Estimated by a model fitted to DFT

formula & space group & case & theory & remark & result \\
\hline
SiC & P63mc & Ta migration by the interstitial mechanism, 4H, charge +3 & ML-predicted r2SCAN meta-GGA & - & migration barrier 2.2 eV \\
α-gallium mononitride & - & manganese on the gallium site next to oxygen at an interstitial site (Mn$_{\mathrm{Ga}}$–O$_{\mathrm{i}}$) & surrogate HSE06 hybrid DFT & - & E$_{bind}$ (E$_{F}$ at the VBM, > 0 is attractive) 0.28 eV \\
monoclinic hafnium(IV) oxide & - & Co$_{\mathrm{i}}$ migration, q=+1 & ML-estimated HSE06 hybrid DFT & - & migration barrier 2.98 eV \\
wurtzite aluminium nitride & - & vacancy on the aluminum sublattice next to interstitial nitrogen (V$_{\mathrm{Al}}$–N$_{\mathrm{i}}$) & ML-HSE06 hybrid DFT & shallow levels aren't counted & charge-state transition level (2+/+) referenced to the VBM 1.03 eV \\
zinc-blende ZnS & - & Re$_{\mathrm{i}}$ migration, q=+1 & ML-HSE06 hybrid DFT & - & migration barrier 1.29 eV \\
beta-gallium sesquioxide & #12 & interstitial gallium next to interstitial oxygen (Ga$_{\mathrm{i}}$–O$_{\mathrm{i}}$) & ML-predicted HSE06 hybrid DFT & - & E$_{bind}$ (E$_{F}$ at the CBM, > 0 is attractive) 2.37 eV \\
hexagonal boron nitride & - & Cr$_{\mathrm{i}}$ migration, q=+1 & surrogate HSE06 hybrid DFT & - & migration barrier 0.3 eV \\
zinc-blende CdTe & F-43m & In on Cd's site next to Ti on Cd's site & ML-predicted HSE06 hybrid DFT & shallow levels aren't counted & charge-state transition level (2+/+) referenced to the VBM 0.55 eV \\
alpha-aluminum(III) oxide & #167 & selenium on the oxygen site next to potassium at an interstitial site (Se$_{\mathrm{O}}$–K$_{\mathrm{i}}$) & ML-predicted HSE06 hybrid DFT & - & E$_{bind}$ (Se$_{\mathrm{O}}$[0] + K$_{\mathrm{i}}$[+] ⇌ (Se$_{\mathrm{O}}$–K$_{\mathrm{i}}$)[+], > 0 is attractive) 0.23 eV \\
TiO2 & I41/amd & As migration by the interstitial mechanism, anatase, charge +1 & surrogate r2SCAN meta-GGA & - & migration barrier 1.26 eV \\
2H-tungsten(IV) selenide & #194 & magnesium on the tungsten site next to strontium on the tungsten site (MgW–SrW) & ML-estimated HSE06 hybrid DFT & - & E$_{bind}$ (Mg$_{\mathrm{W}}$[2−] + Sr$_{\mathrm{W}}$[−] ⇌ (Mg$_{\mathrm{W}}$–Sr$_{\mathrm{W}}$)[3−], > 0 is attractive) 0.5 eV \\
zinc-blende SiGe & - & vacancy on the silicon sublattice next to vanadium at an interstitial site, ordered alloy & ML-predicted HSE06 hybrid DFT & - & E$_{bind}$ (E$_{F}$ at the CBM, > 0 is attractive) 2.43 eV \\
hafnium zirconate (HfZrO$_{4}$) & #7 & beryllium on the zirconium site next to scandium on the hafnium site (BeZr–ScHf), ordered alloy & surrogate HSE06 hybrid DFT & shallow levels aren't counted & charge-state transition level (+/0) referenced to the VBM 0.9 eV \\
monoclinic ZrO2 & P21/c & Ga on O's site next to Sn on Zr's site & surrogate HSE06 hybrid DFT & - & E$_{bind}$ (Ga$_{\mathrm{O}}$[3+] + Sn$_{\mathrm{Zr}}$[0] ⇌ (Ga$_{\mathrm{O}}$–Sn$_{\mathrm{Zr}}$)[3+], > 0 is attractive) 0.91 eV \\
sinoite (disilicon dinitride oxide) & - & oxygen-on-nitrogen antisite next to zirconium on the silicon site (ON–ZrSi) & surrogate HSE06 hybrid DFT & - & E$_{bind}$ (neutral defects, > 0 is attractive) 1.19 eV \\
fluorite-type calcium difluoride & - & migration of the Si$_{\mathrm{Ca}}$–V$_{\mathrm{Ca}}$ pair, q=0 & estimated r2SCAN meta-GGA & - & migration barrier 1.99 eV \\